Surrogate-model predictions for possibly hypothetical materials

Im-3m Ta(100) on Pnma GeS(100) by ML-r²SCAN+rVV10 (remark: this method failed a lab check) → ideal work of separation 3.16 J/m²
LaMg(100) (Pm-3m)/Mg3NF3(100) (Pm-3m) by ML-r²SCAN+rVV10 (remark: this method failed a lab check) → ideal work of separation 0.95 J/m²
NaCl(100) (Fm-3m)/SrSe2(100) (Pa-3) by ML-r²SCAN+rVV10 (remark: this method failed a lab check) → ideal work of separation 0.29 J/m²
TaSb2(001) (C2/m)/CoSi2(110) (Fm-3m) by ML-r²SCAN+rVV10 (remark: this method failed a lab check) → ideal work of separation 3.13 J/m²
CdP2(100) (Pna2_1)/CaZn2As2(0001) (P-3m1) by ML-r²SCAN+rVV10 (remark: this method failed a lab check) → ideal work of separation 0.76 J/m²
TiN(100) (Fm-3m)/SiC(100) (F-43m) by ML-r²SCAN+rVV10 (remark: this method failed a lab check) → ideal work of separation 3.15 J/m²
BaMg2Sb2(10-11) (P-3m1)/Nb2O5(100) (C2/c) by ML-r²SCAN+rVV10 (remark: this method failed a lab check) → ideal work of separation 0.78 J/m²
Mo5Si3(110) (I4/mcm)/ZnSe(110) (F-43m) by ML-r²SCAN+rVV10 (remark: this method failed a lab check) → ideal work of separation 1.75 J/m²